C3 Mo2 O3 Sc4 (P-3m1) | ML-HSE06 hybrid DFT | predicted band gap including spin-orbit coupling 0.16 eV